Estimates for ideal, clean interfaces

P21/m ZrTe3(001) on Fm-3m NbN(100) was studied in estimated r2SCAN+rVV10, where its work of separation equals 1.03 J/m². rhombohedral PtCoO2 (0001) grown on tetragonal TaP (103) was studied in estimated r2SCAN+rVV10, where its work of separation equals 5.04 J/m². Within estimated r2SCAN+rVV10, cubic SrO (100) grown on orthorhombic GeS (001) is found to have a work of separation of 0.4 J/m². Within estimated r2SCAN+rVV10, P4/nmm ThOSe(001) on Pnnm FeSe2(101) is found to have a work of separation of 1.11 J/m². tetragonal NbP (001) grown on cubic SrCl2 (111) was studied in estimated r2SCAN+rVV10 (remark: this method failed a lab check: work of separation), where its work of separation equals 0.8 J/m². tetragonal V3B2 (201) grown on cubic NdPdBi (110) was studied in estimated r2SCAN+rVV10 (remark: this method failed a lab check: work of separation), where its work of separation equals 2.65 J/m². Within estimated r2SCAN+rVV10, Fm-3m Au(111) on Cmcm TaB(010) is found to have a work of separation of 3.83 J/m². cubic YSe (100) grown on orthorhombic Nb5B6 (010) was studied in estimated r2SCAN+rVV10, where its work of separation equals 2.06 J/m². Within estimated r2SCAN+rVV10, Cmcm Zr3AlN(001) on P213 FeSi(100) (remark: this method failed a lab check: work of separation) is found to have a work of separation of 3.9 J/m². Within estimated r2SCAN+rVV10, cubic Ir2P (110) grown on cubic Rh2P (110) is found to have a work of separation of 4.67 J/m². cubic CoAl (100) grown on cubic BN (100) was studied in estimated r2SCAN+rVV10 (remark: this method failed a lab check: work of separation), where its work of separation equals 4.15 J/m². Within estimated r2SCAN+rVV10, the interface between Sn (100) and SnO2 (100) (rutile type) (remark: this method failed a lab check: a work of adhesion's change between two substrates) is found to have a work of separation of 0.86 J/m². cubic Au (110) grown on cubic HfIr3 (100) was studied in estimated r2SCAN+rVV10, where its work of separation equals 4.18 J/m². cubic Li (100) grown on TiSi2 (001) (Fddd) was studied in estimated r2SCAN+rVV10, where its work of separation equals 1.58 J/m². cubic Cu (110) grown on hexagonal CaIn2P2 (0001) was studied in estimated r2SCAN+rVV10 (remark: this method failed a lab check: work of separation), where its work of separation equals 2.35 J/m². trigonal Sc2C (01-11) grown on trigonal Pr2O2Se (01-11) was studied in estimated r2SCAN+rVV10 (remark: this method failed a lab check: work of separation), where its work of separation equals 1.54 J/m². C2/c Nb2O5(100) on R-3m KBiS2(10-14) was studied in estimated r2SCAN+rVV10, where its work of separation equals 0.48 J/m². Fddd TiGe2(111) on Im-3m Ta(100) was studied in estimated r2SCAN+rVV10, where its work of separation equals 4.05 J/m². Within estimated r2SCAN+rVV10, I4/mmm La2BiO2(101) on P63mc MgTe(11-20) (remark: this method failed a lab check: work of separation) is found to have a work of separation of 0.67 J/m². hexagonal Ru (10-10) grown on hexagonal Mg (0001) was studied in estimated r2SCAN+rVV10, where its work of separation equals 3.43 J/m². Within estimated r2SCAN+rVV10, Pm-3m ThRh3(100) on Pbca PdSe2(001) (remark: this method failed a lab check: work of separation) is found to have a work of separation of 2.6 J/m². Within estimated r2SCAN+rVV10, cubic ZrRh3 (110) grown on tetragonal FePt (001) is found to have a work of separation of 4.72 J/m². Within estimated r2SCAN+rVV10, rhombohedral Ni3Se2 (10-11) grown on cubic Na (111) is found to have a work of separation of 1.13 J/m². tetragonal Ta2B (101) grown on orthorhombic Ni2Ge (100) was studied in estimated r2SCAN+rVV10, where its work of separation equals 4.66 J/m².